Approximate values from a learned model for known or invented materials (not first-principles results)

We ran ML-r2SCAN with HSE06's shift on non-crystalline Ta-Nb-Sc-Zr-O (cation ratio Ta:Nb:Sc:Zr = 62:18:13:7) (remark: a learned potential made the glass; this method failed a lab check) and found that its predicted E_Tauc is 4.49 eV.